CsTlAg2I4 (I222) was studied in ML-r2SCAN+rVV10, where its c-axis hole effective mass equals 1.56 m0.
Within ML-r2SCAN+rVV10, scandium tin nitride (Sc9Sn3N2) (P-3m1) is found to have a DOS at E_F of 0.67 per eV per atom.
Within ML-r²SCAN, calcium aluminum vanadium nitride (Ca2AlVN4) (Pmn2_1) is found to have a stabilisation energy of the hole polaron of 176 meV.
Mo vacancy in MoOS (P63mc) (in the growth that favours it most) was studied in ML-r2SCAN+rVV10 with HSE06 band edges (remark: further charges may be stable), where its formation energy at the VBM for charge state +2 equals 5.20 eV.
Within ML-r²SCAN, intermetallic La2Cu3PtIn2 (P3m1) is found to have a fraction of daylight transmitted by a 10-nm-thick film of 34.1 %.
intermetallic MgGaSn2 (P4/mmm) was studied in ML-r²SCAN, where its Poisson ratio equals 0.430.
PtOsSe4 (P42/mcm) was studied in ML-r2SCAN+rVV10, where its V/N equals 20.1 A^3/atom.
Within ML-HSE06, Si on Al's site in AlAs (F-43m) (remark: further charges may be stable) is found to have a (+/0) charge transition level below the CBM of 0.05 eV.
BiS2Sb (P1) (300 K) was studied in ML-r2SCAN+rVV10, where its heat capacity at constant volume (C_v) equals 1.40 MJ/(m³ K).
intermetallic MgZn9Ir14Pt7 (P4/mmm) was studied in ML-r²SCAN, where its abs. cross section per particle volume (small sphere in water, 400–700 nm) equals 14.2 μm²/μm³.
intermetallic ScNiIrGa (I-4m2) was studied in ML-r²SCAN, where its elastic stiffness C12 equals 141 GPa.
Within ML-HSE06, Ge3TeS3 (Ia-3) is found to have a predicted energy gap including spin-orbit interaction of 1.43 eV.